formula	space group	system	functional	result
PaTcSn	P-62m	-	ML-DFT (r2SCAN)	plasma frequency 2.2 eV
TaPa7	P-6m2	Pa_Ta + Ta_Pa antisite pair, charge: 0	ML-DFT (r2SCAN)	antisite pair formation energy (nearby sites) -0.1 eV